Values estimated by a neural network:

N$_{Te}$ in rhombohedral KSr$_{7}$Bi$_{3}$Te$_{3}$ (R3) was studied in ML-DD-RSH-CAM (remark: further charges may be stable), where its (0/-) acceptor level above the valence band equals 0.5 eV.

Within ML-HSE06, Te vacancy in LiGaTeO (Cc) (remark: further charges may be stable) is found to have a (0/-) acceptor level above the valence band of 2.2 eV.